ML estimates for materials that may not exist.

Zr₆Te₃As₄P₂ (P2₁/m) | ML-r2SCAN+rVV10 | estimated band gap: 0.00 eV
CoPd8Zn2 (P-43m) | ML-r2SCAN meta-GGA | estimated band gap: 0.00 eV
W₀.₃₇Zn₀.₃₇P₀.₁₃In₀.₁₃O₂ glass | ML-r2SCAN+rVV10 (remark: a learned potential made the glass) | Young modulus: 54 GPa
Ge₃P₂Se₈ (C2/m), Ge on the P site (Ge_P) | ML-r2SCAN+rVV10 with HSE06 band edges (remark: further charges may be stable) | (+/0) donor level above the valence band: 0.15 eV
C₁₄H₁₅FO₃Se (P1̄) | ML-HSE06 hybrid DFT | estimated band gap: 4.28 eV
AgTaO₃/Pb₀.₅Ba₀.₅SnO₃ heterojunction, coherently strained to (001)-oriented BaSn₀.₂₅Ge₀.₇₅O₃ | an ML model of a dielectric-dependent hybrid with spin–orbit coupling (remark: this method failed a lab check) | valence-band edge of AgTaO₃ above that of Ba₀.₅Pb₀.₅SnO₃: 0.46 eV
BaCaMn₂P₂O (P1̄) | ML-HSE06 hybrid DFT | clamped-ion dielectric permittivity ε(∞): 7.50
antiperovskite Ni₃InN(111) slab | ML-r2SCAN meta-GGA | surface formation energy: 1.42 J m⁻²